Predictions of a model fitted to DFT for known or invented materials (not first-principles results):

Within ML-HSE06 hybrid DFT, KLi$_2$AsS$_4$(110) in I$\bar{4}$2m (from the bulk band edges) is found to have an ionization potential of 5.77 eV. Lu$_2$ZnO$_4$(110) in Cmc2$_1$ (from the bulk band edges) was studied in ML-HSE06 hybrid DFT, where its ionization potential equals 6.17 eV. Within ML-HSE06 hybrid DFT, DySiAg$_3$S$_3$O$_2$(201) in P2$_1$2$_1$2$_1$ (from the bulk band edges) (remark: 4f levels left out) is found to have an ionization potential of 6.11 eV. KMoTeO$_6$(10$\bar{1}$2) in P$\bar{3}$1c (from the bulk band edges) was studied in ML-HSE06 hybrid DFT, where its ionization potential equals 6.34 eV. C$_6$H$_2$I$_3$SeTl(10$\bar{1}$) in C2/c (from the bulk band edges) was studied in ML-r2SCAN+rVV10, where its ionization potential equals 5.15 eV. The (100) surface of Sm3Ti3O8Se2 in P21/m (from the bulk band edges) was studied in ML-HSE06 hybrid DFT (remark: 4f levels left out), where its ionization potential equals 4.81 eV. The (001) surface of GeSe2 in I41/amd (from the bulk band edges) was studied in ML-HSE06 hybrid DFT, where its ionization potential equals 5.96 eV. Within ML-HSE06 hybrid DFT, the (10-10) surface of LaPdSbS6 in P-31c (from the bulk band edges) is found to have an ionization potential of 6.36 eV. Within ML-HSE06 hybrid DFT, WO$_2$(11$\bar{2}$2) in P$\bar{6}$m2 (from the bulk band edges) is found to have an ionization potential of 5.23 eV. RhZr$_{24}$O$_{47}$(001) in P1 (from the bulk band edges) was studied in ML-r2SCAN meta-GGA, where its ionization potential equals 5.15 eV. Within ML-HSE06 hybrid DFT, L-LiTa$_3$O$_8$(11$\bar{3}$) (from the bulk band edges) is found to have an ionization potential of 9.83 eV. Within ML-r2SCAN meta-GGA, Na$_3$BiF$_{12}$(110) in P$\bar{1}$ (from the bulk band edges) is found to have an ionization potential of 9.70 eV. The (100) surface of BaAgAuSe2 in Cmme (from the bulk band edges) was studied in ML-HSE06 hybrid DFT, where its ionization potential equals 4.77 eV. The (10$\bar{2}$) face of attakolite (CaMnAl$_4$SiO$_3$(PO$_4$)$_3$(OH)$_5$) (from the bulk band edges) was studied in ML-r2SCAN+U, where its ionization potential equals 6.45 eV. Lu$_3$CuSiSe$_7$(10$\bar{1}$0) in P6$_3$ (from the bulk band edges) was studied in ML-HSE06 hybrid DFT, where its ionization potential equals 6.00 eV. Within ML-r2SCAN+U, Rb$_2$Nb$_6$VCl$_{18}$(11$\bar{2}$0) in R$\bar{3}$ (from the bulk band edges) is found to have an ionization potential of 5.02 eV. Ba$_4$P$_2$O(101) in I4/mmm (from the bulk band edges) was studied in ML-HSE06 hybrid DFT, where its ionization potential equals 2.31 eV. Within ML-HSE06 hybrid DFT, C$_{12}$H$_{34}$Cl$_2$N$_2$O$_2$(010) in P$\bar{1}$ (from the bulk band edges) is found to have an ionization potential of 6.85 eV. CuGa$_8$(BF$_4$)$_7$F$_4$(010) in P1 (from the bulk band edges) was studied in ML-HSE06 hybrid DFT, where its ionization potential equals 7.15 eV. Y$_2$SiO$_5$(001) in C2/c (from the bulk band edges) was studied in ML-HSE06 hybrid DFT, where its ionization potential equals 6.62 eV. Within ML-r2SCAN meta-GGA, the (110) surface of Ba2Sr4AlIn3N8 in P-1 (from the bulk band edges) is found to have an ionization potential of 2.55 eV. LuAg$_2$O$_4$(110) in C2/c (from the bulk band edges) was studied in ML-HSE06 hybrid DFT, where its ionization potential equals 6.73 eV. Pb$_2$CuO$_3$(001) in Immm (from the bulk band edges) was studied in ML-HSE06 hybrid DFT, where its ionization potential equals 4.57 eV. Within ML-HSE06 hybrid DFT, the (010) surface of C2H7CdO8P in P21/c (from the bulk band edges) is found to have an ionization potential of 7.99 eV.